Machine-learning estimates, not calculations

compound	theory	remark	work of separation [J/m²]
Au(001)–Al-terminated 211 MAX-structured Ti2AlC(0001) interface	ML-estimated r2SCAN+rVV10	this method has passed no lab check, and failed one on pairs that react	3.14
Pm-3n Nb3Sn(111)/Cmce Ga(100)	ML-estimated r2SCAN+rVV10	-	3.26
R-3c NdAlO3(11-20)/F-43m InAs(110)	ML-estimated r2SCAN+rVV10	-	0.77
I-42d CuGaSe2(103)/R-3 ZnSnF6(01-12)	ML-estimated r2SCAN+rVV10	-	0.42
P4/mmm FeNi(100)/P6_3mc InN(10-10)	ML-estimated r2SCAN+rVV10	this method failed a lab check: work of separation	2.45
Pm-3m NiAl(111)/I4/mmm Y2BiO2(101)	ML-estimated r2SCAN+rVV10	-	2
Cmc2_1 Cs2S3(110)/R-3m NaLuS2(10-14)	ML-estimated r2SCAN+rVV10	-	0.4
Fm-3m AcH2(111) on Fd-3m LaPt2(111)	ML-estimated r2SCAN+rVV10	-	1.71
P6_3/mmc Tb(0001)/Fm-3m Na2Se(110)	ML-estimated r2SCAN+rVV10	this method failed a lab check: work of separation	0.91
Fm-3m Ir(111)/Pnma SrSnO3(010)	ML-estimated r2SCAN+rVV10	this method failed a lab check: work of separation	2.14
Pm-3m Ti3AlC(100)/F-43m GaAs(100)	ML-estimated r2SCAN+rVV10	this method failed a lab check: work of separation	3.01
Pm-3m TbZn(110)/P4_2/nmc HfO2(100)	ML-estimated r2SCAN+rVV10	this method failed a lab check: work of separation	2.19